Task: estimate the ML-DFT-r2SCAN result for MnPd6Cu2 in C2/m.
Answer: longitudinal acoustic velocity 4.8 km/s

Task: estimate the ML-DFT-r2SCAN result for Pt3RuSe in P2_1/m.
Answer: maximum spin moment within an atomic sphere 0.8 μ_B

Task: estimate the ML-DFT-r2SCAN result for InBF6 in P-31c.
Answer: predicted hydrostatic deformation potential of the lowest direct gap (dE/d ln V) -1.7 eV

Task: estimate the ML-r2SCAN+rVV10 result for Pm-3m RuAl(110) on I4/mcm KN3(112).
Answer: interface dipole barrier 2.4 eV

Q: What does ML-DFT-r2SCAN give for Sr3Pt4Nb4 in I-43m?
A: The ⟨ε2^inter⟩ (800–2500 nm) is 33.

Task: estimate the ML-DFT-r2SCAN result for Sr2Ni2O2SSe in P3m1.
Answer: vibrational Helmholtz free energy at 298 K -3 meV/atom

Task: estimate the ML-r2SCAN+U result for Ba2MnUO6 in Fm-3m.
Answer: energy separation to the next valence band of the same spin 0.05 eV

Task: estimate the ML-DFT-r2SCAN result for V8Sn2Ge in C2/m.
Answer: electronic density of states at the Fermi level N(EF) 0.56 per eV per atom